Calculated results with some random noise added

Compound; Space group; Case; Theory; Remark; Result
monoclinic HfO2; P21/c; Ca on Hf's site next to interstitial H; approximate HSE06; "the host may rearrange around Ca_Hf–H_i(+1); the host may rearrange around Ca_Hf(0)"; charge-conserving binding energy for Ca_Hf(0) + H_i(+1) → Ca_Hf–H_i(+1) 0.57 eV
wurtzite AlN; -; complex of a Zr atom occupying an Al site and a vacant N site; approximate HSE06; -; charge-conserving binding energy for Zr_Al(0) + v_N(-1) → Zr_Al–v_N(-1) 3.53 eV
θ-Al2O3; -; F(O) diffusing via V(O), q = +1; approximate r2SCAN; At the highest saddle the closed shell isn't the lowest electronic state; activation energy for migration (along [0 1 0]) 4.12 eV
bixbyite Y2O3; -; interstitial Al with charge +3; approximate HSE06; -; kinetic barrier to long-range diffusion (in all three dimensions) 2.01 eV
4H-SiC; P63mc; one C atom in an interstitial position and Ge substituting for Si on neighbouring sites; approximate HSE06; -; fixed-charge binding energy for Ge_Si(0) + C_i(+1) → Ge_Si–C_i(+1) -0.3 eV
rutile SnO2; P42/mnm; Al_Sn-Zn_Sn complex; approximate HSE06; -; energy gain upon Al_Sn(-1) + Zn_Sn(-2) → Al_Sn–Zn_Sn(-3) -0.93 eV
monoclinic ZrO2; -; C on O's site next to interstitial H; approximate HSE06; -; energy gain upon C_O(0) + H_i(+1) → C_O–H_i(+1) 1.48 eV
HfZrO4; Pc; substitutional Ta on the Hf sublattice beside N replacing an O atom, an ordered alloy; approximate HSE06; -; transition level above valence band (+3/+2) 1.99 eV
hafnon, HfSiO4; -; Al_Si substitution paired with a missing O atom; approximate HSE06; -; association energy for Al_Si(-1) + v_O(0) → Al_Si–v_O(-1) -0.28 eV
low quartz (SiO2); -; substitutional Al on the Si site in the first coordination shell of an interstitial H atom; approximate HSE06; -; binding energy for all-neutral constituents 6.19 eV
hexagonal La2O3; -; N on O's site next to N on O's site; approximate HSE06; a level of N_O–N_O may be missing; neutral complex dissociation energy 0.64 eV
BeO; P63mc; interstitial Cr diffusion, wurtzite, charge +3, unpaired electrons: 3; approximate HSE06; -; energy barrier for diffusion (excluding formation) (within the (0 0 1) plane) 2.01 eV
wurtzite GaN; P63mc; Mg on Ga's site next to Zn on Ga's site; approximate HSE06; -; binding energy (positive if they attract) (Mg_Ga(0) + Zn_Ga(0) → Mg_Ga–Zn_Ga(0)) 0.3 eV
zincite (ZnO); -; F_O-S_O pair; approximate HSE06; -; binding energy (positive if they attract) (F_O(+1) + S_O(0) → F_O–S_O(+1)) -0.35 eV
zinc-blende InP; F-43m; Si_In substitution beside Si substituting for In; approximate HSE06; -; pair binding energy (Si_In(+1) + Si_In(+1) → Si_In–Si_In(+2)) -0.61 eV
InGaZnO4; P2/m; 1NN complex of a single Li atom replacing Zn with Li on the Zn sublattice, an ordered alloy; approximate HSE06; "the host may rearrange around Li_Zn–Li_Zn(+1); a lower state of Li_Zn–Li_Zn(+1) may be missing; the host may rearrange around Li_Zn–Li_Zn(0)"; transition level above valence band (+1/0) -0.02 eV
GaAs; -; Sn(i)(+2), zinc-blende; approximate r2SCAN; -; migration barrier (in all three dimensions) 1.14 eV
rutile GeO2; -; H interstitial in the first coordination shell of Al occupying one Ge site; approximate HSE06; -; charge-conserving binding energy for Al_Ge(-1) + H_i(+1) → Al_Ge–H_i(0) 0.68 eV
CaF2; Fm-3m; La in interstitial configuration in the +3 charge state, fluorite-type; approximate HSE06; -; migration barrier (in all three dimensions) 2.57 eV
tungstenite (WS2); P63/mmc; Mo at a site normally held by W with C occupying one S site as its nearest neighbour; approximate HSE06; -; binding energy evaluated at the valence band's top -0.08 eV
SnO; P4/nmm; Zr migration by the interstitial mechanism, tetragonal, charge +2; approximate HSE06; "In r2SCAN a form with the displaced host atom further from the guest, or the host further rearranged, lies up to 0.6 eV below the lowest compact form; The lowest form's or the saddle's largest moves, in the smaller cell and then in HSE06, add up to over 0.8 Å, so HSE06's value is less sure"; activation energy for migration (within the (0 0 1) plane) 1.65 eV
C; -; Pt interstitial with charge 0, diamond-cubic; approximate r2SCAN; -; migration barrier (in all three dimensions) 4.92 eV
rock-salt MgO; -; N on O's site next to Sc on Mg's site; approximate HSE06; -; binding energy (positive if they attract) (N_O(0) + Sc_Mg(+1) → N_O–Sc_Mg(+1)) 0.02 eV
diamond cubic Si; Fd-3m; substitutional tellurium on the silicon sublattice beside a Te_Si substitution; approximate HSE06; -; binding energy (positive if they attract) (between neutral defects) 0.98 eV
ZnTe; F-43m; empty Zn lattice site directly beside a single Cl atom replacing Te; approximate HSE06; -; E_B (neutral) 2.82 eV
bixbyite In2O3; -; interstitial F next to F on the O sublattice; approximate HSE06; F_i can rearrange into a lower defect; binding energy (positive if they attract) (Fermi level at the conduction band's bottom) 0.78 eV
cubic BAs; F-43m; first-neighbour pair formed by the V_As defect and a single Be atom replacing B; approximate HSE06; "Be_B–v_As(-1) can rearrange into a lower defect; Be_B–v_As can rearrange into a lower defect"; location of ε(0/-1) above the valence band edge 0.95 eV
bulk 2H-MoS2; -; nearest-neighbor pair of a Mo vacancy and F in place of one S atom; approximate HSE06; "F_S–v_Mo(-3) may not be converged; at or just beyond a band edge in HSE06"; transition level below conduction band (-2/-3) -0.13 eV
orthorhombic Si2N2O; -; B-on-Si substitution in the first coordination shell of the O monovacancy; approximate HSE06; -; binding energy in the neutral charge state 3.45 eV
zinc-blende GaSb; -; Pt on interstitial sites with charge 0; approximate r2SCAN; -; rate-limiting migration barrier (in all three dimensions) 1.06 eV
zinc-blende SiGe; -; B_Ge-V_Ge complex, an ordered alloy; approximate HSE06; "B_Ge–v_Ge(0) can rearrange into a lower defect; v_Ge(0) can rearrange into a lower defect"; stabilization energy of the pair in B_Ge(-1) + v_Ge(0) + h⁺ → B_Ge–v_Ge(0) 0.76 eV
bcc W; -; N in interstitial configuration; approximate r2SCAN; -; migration barrier (in all three dimensions) 0.83 eV